Rough figures, taken from calculations and perturbed at random

## wurtzite GaN (P63mc), complex formed by boron on the gallium site and magnesium on the gallium site
approximate HSE06 results
binding energy Eb (neutral pair from neutral constituents, positive = bound): 1.02 eV

## m-HfO2, complex formed by strontium on the hafnium site and a copper interstitial
approximate HSE06 results
remark: the host may rearrange around Sr_Hf(0)
binding energy Eb (neutral pair from neutral constituents, positive = bound): 5.99 eV

## diamond cubic Si, complex formed by carbon on a lattice site and zinc on a lattice site
approximate HSE06 results
binding energy Eb (C(Si) (q = 0) + Zn(Si) (q = -2) -> (C(Si)–Zn(Si)) (q = -2), positive = bound): 0.32 eV